monoclinic Rb2ZrCl8 [C2/m] | ML-r2SCAN+rVV10 shifted to the HSE06 gap | optical constant n at 589 nm: 1.77
Rb6Li6Ce2US12 [I-4] | ML-r2SCAN+rVV10 shifted to the HSE06 gap | optical constant n at 589 nm: 2.04
KGdH2As2O8 [C2/c] | ML-r2SCAN shifted to the HSE06 gap | optical constant n at 589 nm: 1.69
rhombohedral NaTaO3 [R-3] | ML-r2SCAN shifted to the HSE06 gap | optical constant n at 589 nm: 1.92
monoclinic Si2O2F3 [C2/c] | ML-r2SCAN shifted to the HSE06 gap | optical constant n at 589 nm: 1.46
monoclinic C12H14Br2I4N2Pb [P2_1/c] | ML-r2SCAN+rVV10 shifted to the HSE06 gap | optical constant n at 589 nm: 2.12
rhombohedral CrHgGeO2F3 [R3m] | ML-r2SCAN+rVV10 shifted to the HSE06 gap | optical constant n at 589 nm: 2.02
P13F18O6 [C2] | ML-r2SCAN+rVV10 shifted to the HSE06 gap | optical constant n at 589 nm: 1.84